Crystal  Method  Interface energy [J/m²]
Hf₅Ga₃ on a CdS (101̄0) substrate  ML-r2SCAN  -0.68